Machine-learning estimates, not calculations

Formula & Method & Remark & W_sep [J/m^2] \\
\hline
Pnma PtSi(100) on Pbcn W2C(010) & ML-r2SCAN+rVV10 & - & 4.06 \\
bcc W(100) covered by Nb(111) & ML-r2SCAN+rVV10 & - & 5.98 \\
Pd7Se4(010) covered by Ru(10-10) & ML-r2SCAN+rVV10 & - & 3.27 \\
P63/mmc TaS2(0001) on R-3m Ba3Nb2O8(0001) & ML-r2SCAN+rVV10 & this method failed a lab check: work of separation & 0.39 \\
Fd-3m LaMg2(100) on Fd-3m NdPt2(100) & ML-r2SCAN+rVV10 & - & 2.91 \\
SrCaSn(100) covered by Cu(100) & ML-r2SCAN+rVV10 & this method failed a lab check: work of separation & 1.26 \\
Cu(001) coating on Al-ended AlB2(0001) & ML-r2SCAN+rVV10 & this method has passed no lab check, and failed one on pairs that react & 3.42 \\
CdO(100) covered by W5Si3(101) & ML-r2SCAN+rVV10 & this method failed a lab check: work of separation & 2.28 \\